Surrogate-model predictions

polar orthorhombic HfO2 (space group Pca21, orthorhombic), Si replacing Hf complexed with P replacing Hf | ML-predicted HSE06 | pair binding energy for P(Hf)^{3-} + Si(Hf)^{2-} → (P(Hf)-Si(Hf))^{5-} (energy released on pairing) 0.22 eV
4H-SiC, interstitial F atom complexed with N replacing Si | estimated HSE06 | pair binding energy for E_F = E_v + E_g/2 (energy released on pairing) 1.57 eV
alpha-GaN, Y replacing Ga complexed with C replacing N | surrogate HSE06 | pair binding energy for C(N)^{-} + Y(Ga)^{0} → (C(N)-Y(Ga))^{-} (energy released on pairing) -0.43 eV
zinc-blende SiGe (space group F-43m), Bi on Ge's site next to C on Si's site, an ordered alloy | surrogate HSE06 | pair binding energy for neutral defects (energy released on pairing) 0.43 eV
α-Al2O3 (space group R-3c, rhombohedral), Al self-interstitial complexed with an Al self-interstitial | ML-predicted HSE06 | pair binding energy for Al(i)^{2+} + Al(i)^{2+} → (Al(i)-Al(i))^{4+} (energy released on pairing) -0.29 eV
rutile SnO2 (space group P42/mnm, tetragonal), Mg replacing Sn complexed with Li replacing Sn | ML-HSE06 | pair binding energy for neutral defects (energy released on pairing) 1.86 eV
Si-I, N on a lattice site complexed with Ag on a lattice site | surrogate HSE06 | pair binding energy for Ag(Si)^{0} + N(Si)^{+} → (Ag(Si)-N(Si))^{+} (energy released on pairing) 1.61 eV